Machine-learning estimates, not calculations

crystal, symmetry, system, method, result
4H-silicon carbide, "P6_3mc, no. 186", pair made of substitutional As on the C site and O in an interstitial position, ML-predicted DFT-HSE06, "pair binding energy (As_C[+1] + O_i[−2] → (As_C–O_i)[−1], energy released on pairing) 0.93 eV"
wurtzite gallium nitride, "P6_3mc, no. 186", pair made of substitutional Hf on the Ga site and interstitial N, ML-estimated DFT-HSE06, "pair binding energy (Hf_Ga[+1] + N_i[+1] → (Hf_Ga–N_i)[+2], energy released on pairing) -0.49 eV"
monoclinic HfO2, P21/c, Sc on Hf's site next to interstitial N, ML-DFT-HSE06, "pair binding energy (n-type limit, EF = Ec, energy released on pairing) -0.44 eV"
beta-Ga2O3, C2/m, interstitial F next to interstitial Li, ML-estimated DFT-HSE06, "pair binding energy (neutral pair from neutral constituents, energy released on pairing) 3.7 eV"
alpha-Al2O3, R-3c, Hf on Al's site next to interstitial Ni, estimated DFT-HSE06, "pair binding energy (Hf_Al[+1] + Ni_i[+3] → (Hf_Al–Ni_i)[+4], energy released on pairing) -1.41 eV"